| formula | space group | theory | D_calc [g/cm3] |
|---|---|---|---|
| Hf3TiGa4 | Pmma | ML-r²SCAN | 10.3 |
| Ba3MgAs2Cl2 | P-1 | ML-HSE06+D3 | 4.40 |
| LaSi3 | #63 | ML-r²SCAN | 4.40 |
| Ti4Co7Si | P-3m1 | ML-r²SCAN | 7.12 |